SbI3(10-11) with a MgTiO3(10-14) overlayer was studied in ML-r2SCAN+rVV10 with HSE06 band edges, where its conduction-band offset (MgTiO3 minus SbI3) equals 0.64 eV.